Calculated results with some random noise added

formula, symmetry, system, method, remark, result
monoclinic ZrO2, P21/c, 1NN complex of the Sr_Zr substitutional defect with one Y atom in place of a host Zr atom, approximate HSE06, the host may rearrange around Sr_Zr–Y_Zr(-1), transition level above valence band (-1/-3) 1.81 eV
C, Fd-3m, "complex of S replacing a C atom and an extra, interstitial H atom", approximate HSE06, -, thermodynamic charge transition level (+1/0) from the valence band 4 eV
wurtzite AlN, -, Sc on Al's site, approximate HSE06, at or just beyond a band edge in HSE06, ε(0/-1) above the valence band maximum 5.96 eV
zinc-blende GaAs, F-43m, nearest-neighbor pair of a Ga vacancy and O replacing an As atom, approximate HSE06, -, -1/-2 level relative to the VBM 1.04 eV
wurtzite GaN, -, Al_Ga substitutional defect paired with an extra H atom between lattice sites at nearest-neighbour distance, approximate HSE06, -, (+1/-1) level measured from the valence band maximum 3.62 eV
alpha-quartz SiO2, P3221, nearest-neighbor pair of interstitial hydrogen and a germanium atom occupying a silicon site, approximate HSE06, -, +1/-1 level relative to the VBM 4.86 eV
3C-SiC, -, B atom occupying a C site, approximate HSE06, -, transition level for 0/-1 relative to the VBM 0.32 eV
quartz-type GeO2, -, Ge vacancy next to a vacant O site, approximate HSE06, the host may rearrange around v_Ge–v_O(-4); v_Ge–v_O(-4) may not be converged; v_Ge–v_O can rearrange into a lower defect, location of ε(-2/-4) above the valence band edge 5.4 eV